Machine-learning estimates (not first-principles results):

* Mg3SiPN5 (P6_3mc): ML-r2SCAN+rVV10 valence-band hole effective mass 1.63 m₀
* film of Zn (0001) on Ta2O5 (100): ML-r2SCAN+rVV10 (remark: this method failed a lab check) work of separation 0.50 J m⁻²
* TaRuP (P4/nmm): ML-GGA-PBEsol resistivity ρ at 300 K 39.8 μΩ·cm
* a-SiO2/protactinium oxide/a-HfO2 heterostructure with an interlayer cation sheet density of 3.6×10¹⁴ cm⁻²: ML-r²SCAN (remark: a learned potential made the glass; this method failed a lab check; the HfO2 is largely crystalline) Vth shift -0.213 V